Machine-learning estimates, not calculations

- P42/mnm MgF2(100)/R-3m TlBiTe2(0001) stack: ML-predicted r2SCAN+rVV10 W_sep 0.23 J m-2
- Fm-3m Al(111)/Cmcm YGe(111) stack: ML-predicted r2SCAN+rVV10 W_sep 1.62 J m-2